Estimates for ideal, clean interfaces

compound, functional, ideal work of separation [J/m^2]
trigonal PtSe2(0001) covered by CsCl-type NdHg(110), estimated r2SCAN+rVV10, 1.52
monoclinic Ni5Ge3(100) covered by body-centered tetragonal In(001), estimated r2SCAN+rVV10, 2.4
zinc-blende ZnTe(110) covered by rhombohedral KSmS2(10-14), estimated r2SCAN+rVV10, 0.38
R-3m Sb(0001) on P63/mmc V2AlC(0001), estimated r2SCAN+rVV10, 2.06